Machine-learning estimates, not calculations

[estimated r²SCAN+rVV10] P42/mnm TiO2(100) on I-42d AgAlTe2(110): work of separation = 0.7 J m⁻²
[estimated r²SCAN+rVV10] Cu(111) on SrMoO4(112) (scheelite structure) (remark: this method failed a lab check: a work of adhesion's change between two substrates): work of separation = 0.7 J m⁻²
[estimated r²SCAN+rVV10] Cu2SiSe3(010) covered by Ag(100) (remark: this method failed a lab check: work of separation): work of separation = 1.09 J m⁻²
[estimated r²SCAN+rVV10] Si-terminated V3Si(111) (A15 structure) covered by Ce(001) (remark: this method has passed no lab check, and failed one on pairs that react): work of separation = 3.2 J m⁻²
[estimated r²SCAN+rVV10] CsHgF3(100) covered by MoSi2(110) (remark: this method failed a lab check: work of separation): work of separation = 2.14 J m⁻²
[estimated r²SCAN+rVV10] LaAlO3(10−14) (rhombohedral perovskite structure) covered by Pb(001) (remark: this method failed a lab check: a work of adhesion's change between two substrates): work of separation = 0.49 J m⁻²
[estimated r²SCAN+rVV10] Fm-3m HfC(100) on C2/m Y2Si2O7(010) (remark: this method failed a lab check: work of separation): work of separation = 1.41 J m⁻²
[estimated r²SCAN+rVV10] Co2MnSi(211) covered by HoHg(110): work of separation = 2.85 J m⁻²
[estimated r²SCAN+rVV10] Cu2CdGeSe4(001) covered by KMgF3(100): work of separation = 0.41 J m⁻²
[estimated r²SCAN+rVV10] Pd2Ge(10-10) covered by Au(111): work of separation = 2.34 J m⁻²
[estimated r²SCAN+rVV10] Bi(0001) on Ca-ended CaTiO3(010) (orthorhombic perovskite structure) (remark: this method failed a lab check: a work of adhesion's change between two substrates): work of separation = 0.39 J m⁻²
[estimated r²SCAN+rVV10] Rh(111) on ZrSi(111) (FeB structure) (remark: this method has passed no lab check, and failed one on pairs that react): work of separation = 4.44 J m⁻²
[estimated r²SCAN+rVV10] WO3(001) covered by Ba4As2O(001): work of separation = 1.25 J m⁻²
[estimated r²SCAN+rVV10] Au2O3(110) covered by Ni2Si(101) (remark: this method failed a lab check: work of separation): work of separation = 4.65 J m⁻²
[estimated r²SCAN+rVV10] CuAl2(101) covered by Sc5Ge3(10-11): work of separation = 2.59 J m⁻²
[estimated r²SCAN+rVV10] monoclinic Al2O3(100) covered by HgCdTe2(001) [zincblende (100)]: work of separation = 0.28 J m⁻²